{"compound": "V24Ga5", "space_group": "#217", "method": "ML-r2SCAN meta-GGA", "estimated band gap [eV]": 0.00}
{"compound": "Zn3NbMo2", "space_group": "#12", "method": "ML-r2SCAN meta-GGA", "estimated band gap [eV]": 0.00}
{"compound": "Sc2Ca3P4", "space_group": "#58", "method": "ML-r2SCAN meta-GGA", "estimated band gap [eV]": 0.91}
{"compound": "Si4Al2Bi", "space_group": "C2/m", "method": "ML-r2SCAN meta-GGA", "estimated band gap [eV]": 0.00}
{"compound": "Ga5Au3La2", "space_group": "#72", "method": "ML-r2SCAN meta-GGA", "estimated band gap [eV]": 0.00}
{"compound": "Cs3Rb4MnPb4Br21", "space_group": "P-1", "method": "ML-r²SCAN+U+rVV10", "estimated band gap [eV]": 0.31}
{"compound": "N2TiCo", "space_group": "#63", "method": "ML-r2SCAN meta-GGA", "estimated band gap [eV]": 0.00}
{"compound": "Na12V4O17", "space_group": "#6", "method": "ML-r2SCAN meta-GGA", "estimated band gap [eV]": 3.15}
{"compound": "Tl2Rb3Cl5", "space_group": "#12", "method": "ML-r²SCAN+rVV10", "estimated band gap [eV]": 3.99}
{"compound": "RhRbTeO6", "space_group": "#149", "method": "ML-r2SCAN meta-GGA", "estimated band gap [eV]": 0.45}
{"compound": "La5Th3C8", "space_group": "C2/m", "method": "ML-r2SCAN meta-GGA", "estimated band gap [eV]": 0.00}
{"compound": "PdCu3Y4O12", "space_group": "#14", "method": "ML-r2SCAN meta-GGA", "estimated band gap [eV]": 0.04}